| compound | space group | functional | electrical resistivity at 300 K [micro-ohm cm] |
|---|---|---|---|
| hexagonal BaC₆F | P6₃/mmc | ML-r²SCAN | 8.2 |
| tetragonal Fe₅Ge₂B | I4/mcm | ML-GGA-PBEsol | 64 |
| orthorhombic Ga₂AgBa₂ | Immm | ML-PBEsol+SOC | 95 |
| CaY2As2 | P4/mbm | ML-PBEsol+SOC | 68 |
| CoAu8 | I4/mmm | ML-GGA-PBEsol | 9.9 |
| tetragonal AuBi₂ | I4/mcm | ML-PBEsol+SOC | 39.3 |
| hexagonal NbTiB₄ | P6/mmm | ML-r²SCAN | 7.2 |
| tetragonal Ca₃Pt | P4 | ML-r²SCAN | 29.2 |
| orthorhombic Zn₂GaNi | Pmmm | ML-GGA-PBEsol | 8.8 |
| IrGa4Al | I4/mcm | ML-r²SCAN | 79 |
| orthorhombic Pr₅Sc₃Sn₆Bi₁₂ | Pmm2 | ML-PBEsol+SOC | 35.9 |
| tetragonal SnSb₄ | P4/mcc | ML-PBEsol+SOC | 26.7 |
| YAuSi | P-6m2 | ML-GGA-PBEsol | 33.0 |
| orthorhombic Pd₆In₇ | Immm | ML-GGA-PBEsol | 13.7 |
| VCr3As4 | P2/m | ML-GGA-PBEsol | 67 |
| orthorhombic VCoNiPt | Imm2 | ML-r²SCAN | 25.3 |
| Sc3As2Se | Immm | ML-r²SCAN | 17.3 |
| monoclinic Y₄FeSn₂ | C2/m | ML-r²SCAN | 146 |
| tetragonal Sc₂MgAl | P4/mmm | ML-r²SCAN | 26.9 |
| MoAl12 | Im-3 | ML-r²SCAN | 23.0 |
| cubic Zr₃Mn | Fm3̄m | ML-PBEsol+SOC | 66 |
| tetragonal Zr₂Pt₂In | P4/mbm | ML-PBEsol+SOC | 40.5 |
| Ce2ScNi3Ag4 | P4/mmm | ML-r²SCAN | 34.2 |
| triclinic Sc₅LiZr₄C₄ | P1̄ | ML-GGA-PBEsol | 65 |